Machine-learning estimates, not calculations

[ML-predicted HSE06] wurtzite AlN, Sc_Al-Si_N pair: binding energy of the complex formed via Sc_Al(0) + Si_N(+3) → Sc_Al–Si_N(+3) = 0.81 eV
[estimated HSE06] zinc-blende GaAs, nearest-neighbor pair of a Te atom occupying an As site and Li replacing a Ga atom: association energy for Li_Ga(-1) + Te_As(+1) → Li_Ga–Te_As(0) = 0.77 eV
[ML-HSE06] 4H-SiC in P63mc, Cl_C substitutional defect and substitutional Ti on the Si site on neighbouring sites: binding energy of the neutral pair = 1.44 eV
[ML-estimated HSE06] β-Si3N4, Li_i-Mn_i pair: binding energy of the complex formed via Li_i(+1) + Mn_i(+2) → Li_i–Mn_i(+3) = -1.02 eV
[estimated HSE06] α-quartz SiO2, Ca substituting for Si beside C at a Si site: neutral binding energy = 1.72 eV
[ML-HSE06] monoclinic HfO2, I at a site normally held by O next to Na substituting for Hf: pair binding energy for a Fermi level at the conduction band's bottom = 0.79 eV
[surrogate HSE06] wurtzite GaN, nearest-neighbor pair of a Ta atom occupying a Ga site and P on the N site: binding energy (positive if they attract) (P_N(0) + Ta_Ga(0) → P_N–Ta_Ga(0)) = 0.33 eV
[ML-estimated HSE06] zinc-blende InP, complex of a Mg_In substitution and a Co interstitial: complex binding energy, Mg_In(-1) + Co_i(+1) → Mg_In–Co_i(0) = 0.52 eV
[ML-estimated HSE06] silicon, Co_i-Co_i complex: binding energy (positive if they attract) (Fermi level at the valence band's top) = -0.26 eV
[ML-HSE06] diamond (C), nearest-neighbor pair of an iron interstitial and tin replacing a carbon atom: binding energy (attraction positive) for Sn_C(0) + Fe_i(-1) → Sn_C–Fe_i(-1) = 1.16 eV
[estimated HSE06] cubic In2O3, S_O-Zn_In pair: binding energy (positive if they attract) (S_O(0) + Zn_In(-1) → S_O–Zn_In(-1)) = 0.66 eV
[ML-predicted HSE06] rutile SnO2, complex of one Se atom in place of a host O atom and the O vacancy at nearest-neighbour separation: reaction energy gain for Se_O(0) + v_O(+2) → Se_O–v_O(+2) = 0.72 eV
[ML-predicted HSE06] wurtzite ZnO, substitutional phosphorus on the zinc sublattice beside nitrogen replacing an oxygen atom: binding energy associated with N_O(-1) + P_Zn(+1) → N_O–P_Zn(0) = 1.45 eV
[surrogate HSE06] In0.5Ga0.5As, with In and Ga in alternate (001) planes (the real alloy is mostly random), complex of substitutional Nb on the In site and Mg occupying one Ga site at nearest-neighbour separation: reaction energy gain for Mg_Ga(-1) + Nb_In(0) → Mg_Ga–Nb_In(-1) = 0.08 eV
[ML-predicted HSE06] zinc-blende GaP in F-43m, nearest-neighbour pair of Ta on the Ga sublattice and W at a site normally held by Ga: binding energy of the 0 complex = 0.45 eV
[ML-predicted HSE06] anatase TiO2, Mo_Ti-V_Ti complex: neutral complex dissociation energy = 3.04 eV
[ML-estimated HSE06] theta-Al2O3, C-on-O substitution immediately neighbouring N substituting for O: binding energy (positive if they attract) (between neutral defects) = 1.83 eV
[ML-HSE06] crystalline InGaZnO4, with Ga and Zn ordered in rows, Mn-on-In substitution immediately neighbouring Sc substituting for Ga: binding energy of the pair in charge state +2 = 0.08 eV
[surrogate HSE06] monoclinic ZrO2 in P21/c, N on O's site next to interstitial Co: energy released by the reaction N_O(-1) + Co_i(+1) → N_O–Co_i(0) = 0.57 eV
[estimated HSE06] zinc-blende SiGe, Sb on Si's site next to interstitial H, an ordered alloy: neutral complex dissociation energy = 1.46 eV
[ML-predicted HSE06] 2H-WSe2 in P63/mmc, Br on Se's site next to Sc on W's site: equilibrium binding energy at mid-gap = 1.19 eV
[ML-estimated HSE06] zinc-blende CdTe, In on Cd's site next to Mo on Cd's site: Fermi-level-dependent binding energy at the valence band's top = -0.19 eV
[ML-estimated HSE06] rutile GeO2, first-neighbour pair formed by a single In atom replacing Ge and Ga at a site normally held by Ge: neutral complex dissociation energy = 0.59 eV
[estimated HSE06] h-BN, nearest-neighbour pair of C at a site normally held by B and substitutional Zr on the B site: neutral-state association energy = 1.22 eV